Estimates, from a fitted model

Figure 3. Structure of CsFeNiF₆ (cesium iron nickel fluoride) (space group #227), whose ML-estimated lattice constant a is 11.8 Å.